Estimates, from a fitted model

# ML-estimated bulk modulus [GPa]; ML-estimated Debye temperature [K]; ML-estimated thermal conductivity [W/mK]; ML-estimated enthalpy of formation ΔH_f [eV/atom]
Zr6.22Mg0.73O1.025Se1.025 | 118 284 4.58 -1.15
AuSi | 113 233 34.0 -0.05
Li2W2O5 | 136 434 5.7 -2.19
Pd2W3N | 346 360 18.7 -0.17
Sn3As4 | 48.1 237 12.5 -0.10
Ba2Rh3S3F7 | 59 271 1.79 -2.24
La0.4Pr0.6H2.9 | 68 387 2.91 -0.62
H2FePO5 | 65 505 4.50 -1.82
YNi2Ge2C | 142 371 17.0 -0.50
Cs3Dy2Br9 | 14.4 129 0.477 -2.22
Ba2Bi3Ir2Se3F15 | 43.7 209 0.69 -2.23
ZnN2 | 80 415 7.4 0.12
La10Hf3Si2Ge8 | 73 267 1.15 -0.87
Ir0.1Ru0.9 | 321 516 80 0.00
Tb0.04Gd0.96Sb | 62 228 2.74 -1.25
BaAs2Cd2O8 | 65 312 1.98 -1.90
Tm1.94Gd0.06O3 | 150 391 6.7 -3.94
Li(FeN3)4 | 69 454 9.6 0.24
Yb3Pb2N3O13 | 59 259 1.61 -1.77
BiGe | 49.7 165 13.2 0.00
Ni0.074Zn0.666Fe0.18Mg0.08Al1.99O4 | 212 755 7.1 -3.05
Na3LiAl2Te5 | 22.1 170 0.73 -0.90
GdIr3 | 200 201 11.5 -0.56
Gd4I6O | 27.2 144 0.72 -1.85